# Estimates from a network trained on simulations for materials that may not exist (not first-principles results)

We ran ML-DFT-r2SCAN on the (001) surface of V2W3Si10 in C2/m and found that its vacuum work function is 4.42 eV.